Estimated by a model fitted to DFT

Within surrogate HSE06, a nearest-neighbor pair of a Cu_i interstitial and a Mg_Ti substitution in rutile TiO2 (space group P42/mnm) is found to have an energy gain upon Mg_Ti(-1) + Cu_i(+2) → Mg_Ti–Cu_i(+1) of 0.57 eV. Mobile interstitial N [+3] in LaAlO3 (space group R-3c) (rhombohedral) was studied in estimated r2SCAN, where its diffusion barrier equals 1.04 eV. The Ca_Zn substitutional defect and substitutional B on the Zn site side by side in InGaZnO4 (space group P2/m) (an ordered alloy) was studied in surrogate HSE06, where its equilibrium binding energy at the valence band's top equals 0.24 eV. Within estimated HSE06, the nearest-neighbour configuration of Ta occupying one Si site and the Be_Si substitutional defect in 4H-SiC (space group P63mc) is found to have a binding energy (positive if they attract) (between neutral defects) of 2.78 eV. The Sn_Hf-K_i pair in hafnon, HfSiO4 was studied in estimated HSE06, where its binding energy with the Fermi level at the conduction band's bottom equals -0.87 eV. An extra N atom between lattice sites paired with the Be_i defect at nearest-neighbour distance in rock-salt MgO was studied in ML-predicted HSE06, where its binding energy (positive if they attract) (Be_i(+2) + N_i(+2) → Be_i–N_i(+4)) equals -1.18 eV. Within estimated r2SCAN, the P interstitial with charge 0 in ZnSe (space group F-43m) (zinc-blende) is found to have a hopping barrier for long-range diffusion of 0.63 eV. Within ML-estimated HSE06, the Sb_Si-Mn_i complex in diamond cubic Si (space group Fd-3m) is found to have a binding energy at E_F = the conduction band's bottom of 0.2 eV. Within ML-predicted HSE06, Cl on N's site next to interstitial Be in h-BN (space group P63/mmc) is found to have a binding energy of the neutral pair of 2.01 eV. Within ML-estimated HSE06, In on Ge's site next to O on Ge's site in diamond-cubic Ge (space group Fd-3m) is found to have a binding energy (Fermi level at the valence band's top) of 1.64 eV. Within surrogate HSE06, the first-neighbour pair formed by the La_Zr substitutional defect and P occupying one Zr site in monoclinic ZrO2 (space group P21/c) is found to have a binding energy (positive if they attract) (between neutral defects) of 4.45 eV. Na on Mo's site next to interstitial O in molybdenite (MoS2) (space group P63/mmc) was studied in ML-predicted HSE06 (remark: shallow levels aren't counted), where its -1/-2 thermodynamic level (from VBM) equals 0.93 eV. The 1NN complex of the W-on-Hf substitution with the Ta-on-Hf substitution in monoclinic HfO2 (space group P21/c) was studied in ML-HSE06 (remark: shallow levels aren't counted), where its -2/-3 thermodynamic level (from VBM) equals 5.52 eV. A potassium atom at an interstitial site beside a lanthanum atom occupying an aluminum site in α-Al2O3 was studied in estimated HSE06 (remark: shallow levels aren't counted), where its transition level above valence band (+3/+2) equals 0.08 eV. Substitutional As on the Si site directly beside substitutional Fe on the Zr site in zircon (ZrSiO4) was studied in ML-estimated HSE06, where its binding energy (positive if they attract) (As_Si(+1) + Fe_Zr(+1) → As_Si–Fe_Zr(+2)) equals -0.27 eV. A complex of N at a Sb site and Te replacing a Sb atom in zinc-blende GaSb was studied in estimated HSE06, where its pair binding energy at total charge +1 equals 0.08 eV.